Values estimated by a neural network for real and hypothetical materials (not calculations):

| Compound | Space group | Functional | Result |
|---|---|---|---|
| orthorhombic LaAuS2 | Pmn2_1, #31 | ML-HSE06 hybrid DFT | ε∞ 6.8 |
| orthorhombic Ag2AlF5 | Immm, #71 | ML-HSE06 hybrid DFT | ε∞ 2.5 |
| hexagonal Ca3TeC3 | P6_3/m, #176 | ML-r2SCAN meta-GGA | ε∞ 6.2 |
| monoclinic BaMg2S3 | C2/m, #12 | ML-HSE06 hybrid DFT | ε∞ 4.9 |
| La8Ce3Zr3O24 | P21 | ML-r2SCAN meta-GGA | clamped-ion permittivity ε∞ computed with the r2SCAN functional 4.7 |
| monoclinic NaSbS(S2) | C2/m, #12 | ML-r2SCAN meta-GGA | clamped-ion permittivity ε∞ computed with the r2SCAN functional 6.4 |
| orthorhombic GeSiSe4 | P222_1, #17 | ML-HSE06 hybrid DFT | ε∞ 6.0 |
| monoclinic Mg2ZrSi2As2Se11 | Pm, #6 | ML-HSE06 hybrid DFT | ε∞ 7.2 |
| orthorhombic Ag2BeSiSe4 | Fmm2, #42 | ML-r2SCAN meta-GGA | ε∞ 6.9 |
| monoclinic Mn2SiO5 | C2/c, #15 | ML-r2SCAN meta-GGA | clamped-ion permittivity ε∞ computed with the r2SCAN functional 5.0 |
| monoclinic Cu3NiSb2Mo3O18 | P2/c, #13 | ML-PBEsol+U | ε∞ 5.3 |
| trigonal NaCaCrF6 | P-31c, #163 | ML-HSE06 hybrid DFT | ε∞ 2.0 |
| rhombohedral In2TeO6 | R3m, #160 | ML-HSE06 hybrid DFT | ε∞ 3.8 |
| rhombohedral CsBrO3 | R3m, #160 | ML-HSE06 hybrid DFT | ε∞ 2.7 |
| orthorhombic Gd13Ta3Ti9O45 | Fddd, #70 | ML-HSE06, on the structure from r2SCAN+rVV10 | high-frequency dielectric constant (HSE06) 4.6 |
| trigonal Mg3MnSi2O8 | P-3m1, #164 | ML-HSE06 hybrid DFT | ε∞ 2.9 |